Machine-learning estimates.

When the interface between ErGa3 and SiGe(001) is calculated with ML-DFT-r2SCAN, the interface energy is 0.5 J/m².